Surrogate-model predictions

Q: What does ML-predicted HSE06 give for a defect pair of C at the O position and P at the O position (C_O–P_O) in α-tin monoxide in P4/nmm?
A: The pair binding energy for C_O[+4] + P_O[-1] + h⁺ -> (C_O–P_O)[+4] (positive means attraction) is 2.08 eV.